Estimates for ideal, clean interfaces

## Pnnm CaBr2 (100) on a Pca21 HfO2 (100) substrate
estimated r2SCAN+rVV10 results
work of separation: 0.78 J/m2

## Pm-3m ScAl3 (110) on a R-3m Ba3As2O8 (0001) substrate
estimated r2SCAN+rVV10 results
remark: this method failed a lab check: work of separation
work of separation: 0.65 J/m2

## Pm-3m LaMg (110) on a Fm-3m Mg2Ge (110) substrate
estimated r2SCAN+rVV10 results
remark: this method failed a lab check: work of separation
work of separation: 1.59 J/m2

## P63/mmc Tl (10-11) on a P63mc CdSe (10-10) substrate
estimated r2SCAN+rVV10 results
remark: this method failed a lab check: work of separation
work of separation: 0.53 J/m2

## Pm-3n Mo3Si (110) on an I-43m Li3NbO4 (110) substrate
estimated r2SCAN+rVV10 results
remark: this method failed a lab check: work of separation
work of separation: 1.63 J/m2

## R-3m Bi (0001) on an Im-3m Mo (100) substrate
estimated r2SCAN+rVV10 results
work of separation: 2.57 J/m2

## Pmmn Ag3Sn (100) on an Im-3m Mo (100) substrate
estimated r2SCAN+rVV10 results
work of separation: 3.24 J/m2

## P4/mbm Hf3Si2 (100) on a Fm-3m NdSb (100) substrate
estimated r2SCAN+rVV10 results
work of separation: 1.89 J/m2

## I4/mcm Co2B (101) on a Pnma Ca3SiO (001) substrate
estimated r2SCAN+rVV10 results
remark: this method failed a lab check: work of separation
work of separation: 1.85 J/m2

## Fm-3m TiC(100) on Fd-3m MgRh2O4(100)
estimated r2SCAN+rVV10 results
remark: this method failed a lab check: work of separation
work of separation: 2.64 J/m2

## Pnnm FeAs2(010) on I41/amd TiO2(112)
estimated r2SCAN+rVV10 results
work of separation: 1.24 J/m2

## Fm-3m TiN (100) on an I-42m Ag2ZnSnS4 (001) substrate
estimated r2SCAN+rVV10 results
remark: this method failed a lab check: work of separation
work of separation: 0.73 J/m2

## Cmmm BiTi8O7 (010) on a Pmmn RuB2 (100) substrate
estimated r2SCAN+rVV10 results
work of separation: 2.59 J/m2

## Pm-3m TmIn3(110) on Fm-3m Ag(111)
estimated r2SCAN+rVV10 results
work of separation: 1.77 J/m2

## Fm-3m DyH2 (110) on a Fm-3m RbCl (110) substrate
estimated r2SCAN+rVV10 results
remark: this method failed a lab check: work of separation
work of separation: 0.39 J/m2

## P-3m1 Ta2C (10-10) on a Pmc21 AlInN2 (100) [wurtzite (11-20)] substrate
estimated r2SCAN+rVV10 results
remark: this method failed a lab check: work of separation
work of separation: 3.92 J/m2

## Pb(001) on Na2O(111) (antifluorite structure)
estimated r2SCAN+rVV10 results
remark: this method failed a lab check: a work of adhesion's change between two substrates
work of separation: 0.4 J/m2

## P-3m1 Co2AlSi2 (0001) on a F-43m GaP (111)A substrate
estimated r2SCAN+rVV10 results
remark: this method failed a lab check: work of separation
work of separation: 1.74 J/m2

## RuO2 (110) with a RuAl (110) overlayer
estimated r2SCAN+rVV10 results
remark: this method has passed no lab check, and failed one on pairs that react
work of separation: 3.24 J/m2

## Cmcm DyCl3(021) on Fm-3m Cs2SnCl6(110)
estimated r2SCAN+rVV10 results
work of separation: 0.17 J/m2

## Cmcm YSi (010) on a Fm-3m PrH2 (110) substrate
estimated r2SCAN+rVV10 results
work of separation: 1.42 J/m2

## P21/c NdS2(100) on P63mc ZnO(10-10)
estimated r2SCAN+rVV10 results
work of separation: 1.02 J/m2

## P63/mcm Nb5N6 (10-10) on a P6/mmm LaZn5 (10-10) substrate
estimated r2SCAN+rVV10 results
work of separation: 2.79 J/m2

## P6/mmm TiB2(10-12) on Fm-3m Fe3Al(110)
estimated r2SCAN+rVV10 results
work of separation: 4.67 J/m2

## Pm-3m SrTl (110) on a Pm-3m ScAl3 (110) substrate
estimated r2SCAN+rVV10 results
work of separation: 1.8 J/m2

## F-43m AlSb (100) on a F-43m CdS (100) substrate
estimated r2SCAN+rVV10 results
work of separation: 2.26 J/m2

## LaPO4 (001) with a Pd (111) overlayer
estimated r2SCAN+rVV10 results
remark: this method failed a lab check: a work of adhesion's change between two substrates
work of separation: 0.9 J/m2

## P63/mmc Co(0001) on R-3m Ca2AsI(10-11)
estimated r2SCAN+rVV10 results
remark: this method failed a lab check: work of separation
work of separation: 1.09 J/m2

## Pm-3m VIr3(110) on P63/mmc Co(10-10)
estimated r2SCAN+rVV10 results
work of separation: 4.29 J/m2

## I-42d MgGeAs2 (110) on an I-42d AgGaSe2 (110) substrate
estimated r2SCAN+rVV10 results
work of separation: 1.18 J/m2

## Pnma Pd3B (001) on a F-43m SiC (110) substrate
estimated r2SCAN+rVV10 results
remark: this method failed a lab check: work of separation
work of separation: 3.4 J/m2

## Cmcm Pd3S (111) on a Pm-3m MgAu (110) substrate
estimated r2SCAN+rVV10 results
work of separation: 2.67 J/m2